RhPdGe$_2$ (rhodium palladium germanide) (Pmn2$_1$, orthorhombic) was studied in ML-r²SCAN, where its interband contribution to ε$_2$ at 1 eV equals 19. Within ML-r²SCAN, Zr$_3$CoAu$_2$Ni$_3$ intermetallic (P-62m, hexagonal) is found to have a cohesive energy of 5.2 eV atom⁻¹. Within ML-r²SCAN, Ca$_9$Sc$_5$Ga$_{12}$Sb$_6$Pt$_3$ (P-62m, hexagonal) is found to have an average sound velocity of 2.9 km s⁻¹. Within ML-r²SCAN+rVV10, Ge$_{10}$H$_{10}$MnN$_8$O$_6$ (P-1, triclinic) is found to have an estimated minimum direct band gap of 1.6 eV.